However they are worded, all statements below give machine-learned estimates of the named method's results, not calculations or measurements. Some random noise has been added.

In ML-HSE, the binding energy Eb (energy cost of separating the pair) for neutral pair from neutral constituents associated with the Ba_Si-Zr_Si associate in zinc-blende SiGe (ordered mixed crystal) is 1.19 eV.
For a system consisting of the (Cr_Ge–Br_Ge) defect complex in α-Ge, the ML-HSE pair binding energy for neutral pair from neutral constituents (energy released on pairing) is 1.7 eV.
The entry for the Li_i defect held at a complex of one vacancy and one N on adjoining lattice sites in diamond-cubic germanium (Fd-3m) (remark: all defects neutral) records the ML-HSE incremental interstitial binding energy as about 2.0 eV.
The binding energy of the complex (positive if bound) for neutral pair from neutral constituents obtained with ML-HSE for the Cu-Zn pair (Cu_i–Zn_i) in diamond cubic silicon (Fd-3m) is 0.65 eV.
